The point defect Zn$_{i}$ in Ca$_4$Ga$_3$SiP$_7$ (space group R-3c, no. 167) (defect formation energy minimized over growth conditions) was studied in ML-r2SCAN+rVV10 with HSE06 band edges (remark: further charges may be stable), where its midgap formation energy equals 1.7 eV.

amorphous Si24Ge7Te69 was studied in ML-r2SCAN+rVV10 (remark: a learned potential made the glass), where its ΔE$_{form}$ equals 0.0 eV per atom.

Within ML-r2SCAN+rVV10, (Al$_2$O$_3$)$_{0.739}$(BaO)$_{0.261}$ glass (remark: a learned potential made the glass) is found to have a dens. of 3.5 g/cm^3.

amorphous Sc73Ti27 oxynitride with 40% N was studied in ML-HSE06 (remark: a learned potential made the glass), where its estimated E$_g$ including tail states equals 3.3 eV.